The ML-estimated specific resistance of TaGeAs (room temperature) is 137 μΩ·cm.
Note that the room-temperature ML-estimated electrical resistivity of YbSi is 28.7 μΩ cm.